Machine-learning estimates for possibly hypothetical materials (not first-principles results):

With ML-DFT-r2SCAN, we obtain for Ta3MnFe4IrPt12 (R-3m) a shear elastic modulus of 104 GPa.
With ML-r2SCAN+rVV10, we obtain for MnSHBr (Pmn21) a hole effective mass of 1.84 m_e.
With ML-r2SCAN with HSE06 band edges, we obtain for the Ti3AlC2/diamond(110) metal-semiconductor junction (remark: this method failed a lab check) an n-type Schottky barrier height of 4.52 eV.
Calculations on WZn3S4 (P-43m) with ML-DFT-r2SCAN yield an intraband plasma frequency of 1.31 eV.
Calculations on migration of the O vacancy in yttrium tantalate (P2/c) (ion charge: -2, path: the easiest) with ML-HSE06 on a learned potential's paths yield an activation energy for migration of 0.95 eV.
With ML-DFT-r2SCAN, we obtain for Ge-Ti-O-N glass (cation ratio Ge:Ti = 96:4, N/(N+O) = 0.12) (remark: a learned potential made the glass) an E_form of -1.93 eV per atom.
With ML-DFT-HSE06, we obtain for the point defect Cr_Mg in Zn2MgO3 (Imm2) (remark: further charges may be stable) a (0/+) CTL above the VBM of 2.88 eV.
Calculations on Ca7HfAl6O18 (R-3) with ML-DFT-r2SCAN yield a high-frequency dielectric constant ε_∞ of 2.99.
Calculations on Sr4VS8 (P63/mmc) with ML-DFT-r2SCAN yield a formation energy from the elements of -1.69 eV per atom.
With ML-DFT-r2SCAN, we obtain for GaSi2AgGe2O8 (C2/c) a formation energy from the elements of -2.03 eV per atom.
Calculations on Ag2Fe3Zn3Te3 (Amm2) with ML-r2SCAN+rVV10 yield a formation energy from the elements of 0.00 eV per atom.
With ML-r2SCAN+rVV10, we obtain for the Mo(110)/SnO2(100) interface (remark: this method failed a lab check) a work of separation of 3.60 J/m2.
With ML-r2SCAN with hybrid band edges, we obtain for amorphous Sn0.6Si0.4O2 on SiGe3 (remark: a learned potential made the glass; this method failed a lab check) a conduction band offset (Sn0.6Si0.4O2 relative to SiGe3) of 0.13 eV.
With ML-DFT-HSE06, we obtain for the (010) surface of Al2CuAgS4 (Pc) (from the bulk band edges) an ionisation energy of 6.47 eV.
With ML-RPBE, we obtain for the (10-1) surface of LiTc3As2 (C2/m) a surface energy of 0.60 J/m2.
With ML-DFT-r2SCAN, we obtain for Sb3Ru/amorphous HfO2, with 4.5 O/nm² at the interface (remark: a learned potential made the glass; this method failed a lab check) an effective work function of 5.14 eV.